# Values estimated by a neural network for known or invented materials

Within ML-HSE06, tetragonal Pd24Zn15Mg4Sr14 (space group I4122, #98) is found to have an estimated bandgap of 0.00 eV.
hexagonal Co3Se2S2 (space group P63/m, #176) was studied in ML-HSE06, where its estimated bandgap equals 0.00 eV.
triclinic Zn2Ir13 (space group P-1, #2) was studied in ML-HSE06, where its estimated bandgap equals 0.00 eV.
triclinic TiRbNa2Cl6 (space group P1, #1) was studied in ML-HSE06, where its estimated bandgap equals 2.85 eV.
Within an ML model of an optimally tuned hybrid with spin-orbit coupling, tetragonal SnZnK2Se4 (space group I-42m, #121) is found to have an estimated bandgap of 3.18 eV.
trigonal ordered Hg0.5Mg0.5Te (space group P3m1, #156) was studied in ML-HSE06, where its estimated bandgap equals 1.04 eV.
triclinic TlVCuF6 (space group P1, #1) was studied in ML-HSE06, where its estimated bandgap equals 2.84 eV.
Within ML-HSE06, Cs4Zr2SnTe9 (space group P-1) is found to have an estimated bandgap of 1.24 eV.
tetragonal Zn2Mn2TaC (space group P4/mmm, #123) was studied in ML-HSE06, where its estimated bandgap equals 0.00 eV.
Within ML-HSE06, monoclinic Ga4NaCs3Te6 (space group C2/m, #12) is found to have an estimated bandgap of 1.80 eV.
Within ML-HSE06, monoclinic DyLi3Cs2O4 (space group C2/m, #12) (remark: 4f levels left out) is found to have an estimated bandgap of 4.77 eV.
Within ML-HSE06, rhombohedral PaRb8O6 (space group R-3, #148) is found to have an estimated bandgap of 0.00 eV.
Within ML-HSE06, tetragonal Ra2C2Te (space group I4/mmm, #139) is found to have an estimated bandgap of 2.40 eV.
tetragonal Sn4SbSe3 (space group P4/mmm, #123) was studied in ML-HSE06, where its estimated bandgap equals 0.00 eV.
orthorhombic GeTaV3O12 (space group Pbcn, #60) was studied in ML-HSE06, where its estimated bandgap equals 3.99 eV.
Within ML-HSE06 with spin-orbit coupling, CdSiSbP (space group I212121) is found to have an estimated bandgap of 1.06 eV.
orthorhombic La3Li22Ba2As13 (space group I212121, #24) was studied in ML-HSE06, where its estimated bandgap equals 0.95 eV.
CoSnF7 (space group Pnna) was studied in ML-HSE06, where its estimated bandgap equals 3.98 eV.
Within ML-HSEsol, orthorhombic Ag2TaLi3SrTe2Se4 (space group Cmm2, #35) is found to have an estimated bandgap of 2.23 eV.
monoclinic Gd2MoPbO8 (space group C2/c, #15) was studied in ML-HSE06, where its estimated bandgap equals 3.02 eV.
Within ML-DD-r²SCANH with spin-orbit coupling, cubic Ti2NdKO6 (space group Fm-3m, #225) (remark: 4f levels left out) is found to have an estimated bandgap of 3.71 eV.
orthorhombic PdVSc3O5 (space group Cmmm, #65) was studied in ML-HSE06, where its estimated bandgap equals 0.04 eV.
Within ML-HSE06, orthorhombic Ag5SCl2F2 (space group Cmmm, #65) is found to have an estimated bandgap of 0.00 eV.
monoclinic RuThCa2O6 (space group P21/c, #14) was studied in ML-HSE06, where its estimated bandgap equals 1.80 eV.
Within ML-DD-RSH-CAM, triclinic Fe2Cd2SrO6 (space group P-1, #2) is found to have an estimated bandgap of 4.17 eV.
triclinic C7H12Ag3P3O6S (space group P-1, #2) was studied in ML-HSE06, where its estimated bandgap equals 4.11 eV.
Within ML-HSE06, orthorhombic Nb2SrO4 (space group Pnna, #52) is found to have an estimated bandgap of 1.81 eV.
Ca3TeWS4O5 (space group Ima2) was studied in ML-DD-r²SCANH with spin-orbit coupling, where its estimated bandgap equals 3.20 eV.
monoclinic AgGaMn3Mg5Te10 (space group Cm, #8) was studied in ML-HSE06, where its estimated bandgap equals 1.31 eV.
rhombohedral MoMg2CdO6 (space group R3, #146) was studied in ML-HSE06, where its estimated bandgap equals 3.62 eV.
triclinic Ti4Li6KCsF24 (space group P-1, #2) was studied in ML-HSE06, where its estimated bandgap equals 6.62 eV.
Within ML-HSE06, tetragonal ZnSr2SiS5 (space group P4/nmm, #129) is found to have an estimated bandgap of 2.97 eV.